Crystal	Symmetry	System	Method	Remark	Result
ZrGe2/diamond(110) metal-semiconductor junction	-	-	ML-r2SCAN	-	interfacial energy 3.48 J m-2
amorphous SiO2/HfO2 with an oxide layer of 50% Ag and 50% Zr, at 10.9×10¹⁴ cations/cm²	-	-	ML-r2SCAN	a learned potential made the glass; this method failed a lab check; the HfO2 is largely crystalline	shift in threshold voltage -0.677 V
AgHg2GaS4	I-4	-	ML-r2SCAN+rVV10	-	enthalpy of formation -0.40 eV/atom
P-4m2 InGaP2(112) [zincblende (110)] on I-42d CuInS2(101)	-	-	ML-r2SCAN+rVV10	this method failed a lab check	ideal work of separation 1.00 J m-2
Sr3Ti3In4Te3O9	P-1	V on Ti's site	ML-r2SCAN+rVV10 with HSE06 band edges	further charges may be stable	transition level ε(0/-1) measured from the VBM 0.53 eV
a-S42Sb30Te15Ga10As3	-	-	ML-r2SCAN+D3	a learned potential made the glass	per-atom formation energy -0.26 eV/atom
rhombohedral InReO3	R-3, #148	-	ML-r2SCANh	-	ε∞ 7.48
tetragonal NaGdW2O8	I-4, #82	-	ML-r2SCAN	-	enthalpy of formation -2.75 eV/atom
GeF2	P-3m1	(01-12) surface, from the bulk band edges	ML-HSE06	-	VBM depth below vacuum 6.85 eV
In0.8125Ga0.1875As/In0.25Al0.125Ga0.625As0.1875Sb0.8125 on GaSb(110)	-	-	ML-HSE06 + spin-orbit coupling	this method failed a lab check	CBM of the second layer relative to the first layer 0.84 eV
a-Ge42S31As27	-	-	ML-r2SCAN+rVV10	a learned potential made the glass	elastic modulus 41.5 GPa
Mg3In2Se6	R3	(10-10) surface	ML-r2SCAN+rVV10	-	specific surface energy 0.58 J m-2
cubic MgF2	Fm-3m, #225	-	ML-r2SCAN, quasi-harmonic to first order	-	αV/3 at 300 K (r2SCAN) 16.6 10⁻⁶/K
monoclinic Mg3Co3(AsO4)4(11-1)	P2_1/c, #14	-	ML-r2SCAN	-	specific surface energy 0.76 J m-2
NiAl(110)/NaTaO3(010) (orthorhombic perovskite structure)	-	-	ML-r2SCAN+rVV10 with HSE06 band edges	-	n-type Schottky barrier 0.25 eV
monoclinic ScHf8TiN12	Cm, #8	point defect V_{N}^{×}, nitrogen-rich environment	ML-r2SCAN	-	formation energy 4.04 eV